Approximate values: calculated results with some random noise added.

Our approximate r2SCAN estimate of the binding energy of the complex (positive = bound) for Sc_{Hf}[1-] + Sr_{Hf}[2-] → (Sc_{Hf}-Sr_{Hf})[3-] for Sc_{Hf}–Sr_{Hf} in HfZrO4 (Pc, an ordered alloy) is about -0.10 eV.
What does approximate HSE06 give for the binding energy of the complex (positive = bound) for EF at the CBM of C_{N}–Sn_{Ga} in GaN? about 0.78 eV.
The approximate HSE06 number for the binding energy of the complex (positive = bound) for Fermi level at the host's own trapped hole's level of Ge on Zr's site next to Sr on Zr's site in monoclinic ZrO2 (P21/c) (remark: the host may rearrange around Ge_Zr–Sr_Zr(+1); a lower state of Ge_Zr–Sr_Zr(+1) may be missing; the host may rearrange around Sr_Zr(+2)) is about 0.65 eV.
With the approximate r2SCAN functional, the binding energy of the complex (positive = bound) for Ca_{Ga}[1-] + Si_{Ga}[1+] → (Ca_{Ga}-Si_{Ga})[0] for Ca_{Ga}–Si_{Ga} in GaN works out to about 0.92 eV.
Applied to B_{N}–Mg_{B} in h-BN, approximate r2SCAN gives the binding energy of the complex (positive = bound) for B_{N}[0] + Mg_{B}[1-] → (B_{N}-Mg_{B})[1-] as 2.32 eV.
